Calculated results with some random noise added

approximate DFT-HSE06 run on anatase titanium(IV) oxide, Fe(i) diffusion, q = +3, unpaired electrons: 5 finished: three-dimensional migration energy = 0.76 eV
approximate DFT-HSE06 run on aluminium arsenide, C(i) diffusion, q = -2 finished: three-dimensional migration energy = 1.19 eV